{"formula": "AuCo₂AlNb₃Y", "sg": "Fm3̄m", "xc": "ML-r2SCAN", "size of the spin polarisation at Fermi level [%]": 1.7}
{"formula": "Pb₆Mo₂HfBa₉O₁₆", "sg": "R3̄m", "xc": "ML-r2SCAN+rVV10", "size of the spin polarisation at Fermi level [%]": 6.8}
{"formula": "Ca₃U₂Si₅", "sg": "P4/mnc", "xc": "ML-r2SCAN", "size of the spin polarisation at Fermi level [%]": 0.4}
{"formula": "RuLaPF", "sg": "P4/nmm", "xc": "ML-r2SCAN", "size of the spin polarisation at Fermi level [%]": 11.1}